Surrogate-model predictions

| Formula | Method | Remark | Ideal work of separation [J m-2] |
|---|---|---|---|
| cubic HfB₁₂ (111)/tetragonal CoSn₂ (110) | estimated r2SCAN+rVV10 | - | 2.9 |
| cubic LaRu₂ (110)/orthorhombic perovskite NaMgF₃ (001) | estimated r2SCAN+rVV10 | this method failed a lab check: work of separation | 0.9 |
| cubic NaBr (100)/β-YSF (10-10) | estimated r2SCAN+rVV10 | - | 0.19 |
| C15 HfMo₂ (100)/antiperovskite Sr₃BiN (100) | estimated r2SCAN+rVV10 | this method failed a lab check: work of separation | 2.06 |
| hexagonal Ru (0001)/antifluorite Ir₂P (100) | estimated r2SCAN+rVV10 | - | 5.52 |
| tetragonal Ba₂OTe (001)/orthorhombic OsP₂ (010) | estimated r2SCAN+rVV10 | - | 0.53 |
| cubic ZrRu (110)/cubic ZnS (110) | estimated r2SCAN+rVV10 | this method failed a lab check: work of separation | 2.29 |
| P6/mmm SrAg5(10-10) on I41/a BaMoO4(101) | estimated r2SCAN+rVV10 | this method failed a lab check: work of separation | 0.84 |